Estimates for ideal, clean interfaces

estimated r²SCAN+rVV10 gives Cr(110) on Mo-ended Mo3Si(110) (A15 structure) (remark: this method has passed no lab check, and failed one on pairs that react) an ideal work of separation of 4.5 J/m^2.

estimated r²SCAN+rVV10 predicts that the Ge(111) (Fd3̄m)/MgV₂O₆(101̄) (C2/m) interface has an ideal work of separation of 0.8 J/m^2.

estimated r²SCAN+rVV10 gives the HfC(100) (Fm3̄m)/Nb₃S₄(101̄0) (P6₃/m) interface an ideal work of separation of 1.8 J/m^2.

estimated r²SCAN+rVV10 gives Sb(0001) on Si-ended Mo5Si3(110) (W5Si3 structure) (remark: this method has passed no lab check, and failed one on pairs that react) an ideal work of separation of 1 J/m^2.

estimated r²SCAN+rVV10 predicts that Fm-3m Fe3Si(110) on P-6m2 WC(11-20) has an ideal work of separation of 4.4 J/m^2.

estimated r²SCAN+rVV10 predicts that Pnma TlAgTe(001) on R-3c AlF3(0001) has an ideal work of separation of 0.7 J/m^2.

estimated r²SCAN+rVV10 predicts that the YbPd(110) (Pm3̄m)/InBi(001) (P4/nmm) interface has an ideal work of separation of 1.5 J/m^2.

estimated r²SCAN+rVV10 gives P-31m Ta2N(10-10) on P2/c Lu2WO6(101) (remark: this method failed a lab check: work of separation) an ideal work of separation of 3.1 J/m^2.

estimated r²SCAN+rVV10 gives Im-3m K(110) on Cmcm ScGe2(021) an ideal work of separation of 1.1 J/m^2.

estimated r²SCAN+rVV10 predicts that the TiRu(100) (Pm3̄m)/GdInO₃(101̄0) (P6₃cm) interface (remark: this method failed a lab check: work of separation) has an ideal work of separation of 3.5 J/m^2.

estimated r²SCAN+rVV10 gives the Mo₂C(101)/AgMg(110) interface (remark: this method has passed no lab check, and failed one on pairs that react) an ideal work of separation of 2.6 J/m^2.

estimated r²SCAN+rVV10 gives the TiRu(110) (Pm3̄m)/CoGe₂(110) (Cmce) interface an ideal work of separation of 4 J/m^2.

estimated r²SCAN+rVV10 gives the MoSi₂(001) (I4/mmm)/W(100) (Pm3̄n) interface an ideal work of separation of 5 J/m^2.

estimated r²SCAN+rVV10 gives the MoB₂(101̄4) (R3̄m)/Mg₃Sb₂(0001) (P3̄m1) interface (remark: this method failed a lab check: work of separation) an ideal work of separation of 1.6 J/m^2.

estimated r²SCAN+rVV10 gives the ZrSiSe(001) (P4/nmm)/C(100) (Fd3̄m) interface (remark: this method failed a lab check: work of separation) an ideal work of separation of 1.9 J/m^2.

estimated r²SCAN+rVV10 gives the Nb₃Si(100) (P4₂/n)/ZrB₁₂(100) (Fm3̄m) interface an ideal work of separation of 4.3 J/m^2.

estimated r²SCAN+rVV10 predicts that Fm-3m TaN(100) on P4/nmm PrOI(001) (remark: this method failed a lab check: work of separation) has an ideal work of separation of 0.4 J/m^2.

estimated r²SCAN+rVV10 gives the ScPd₃(110) (Pm3̄m)/YScO₃(100) (Pnma) interface (remark: this method failed a lab check: work of separation) an ideal work of separation of 2.1 J/m^2.

estimated r²SCAN+rVV10 predicts that the Rh(100) (Fm3̄m)/BeTe(100) (F4̄3m) interface (remark: this method failed a lab check: work of separation) has an ideal work of separation of 2.6 J/m^2.

estimated r²SCAN+rVV10 gives the AlPO₄(0001) (P3₁21)/MgI₂(0001) (P3̄m1) interface an ideal work of separation of 0.3 J/m^2.

estimated r²SCAN+rVV10 predicts that the NbB(010)/Pd(001) interface (remark: this method has passed no lab check, and failed one on pairs that react) has an ideal work of separation of 4.9 J/m^2.

estimated r²SCAN+rVV10 predicts that Im-3m Mo(111) on P63/mmc K3Sb(0001) (remark: this method failed a lab check: work of separation) has an ideal work of separation of 1 J/m^2.

estimated r²SCAN+rVV10 gives the Pt₂Si(101) (I4/mmm)/AlP(110) (F4̄3m) interface (remark: this method failed a lab check: work of separation) an ideal work of separation of 1.8 J/m^2.

estimated r²SCAN+rVV10 predicts that the IrO₂(100) (P4₂/mnm)/ZnAs(010) (Pbca) interface (remark: this method failed a lab check: work of separation) has an ideal work of separation of 2.3 J/m^2.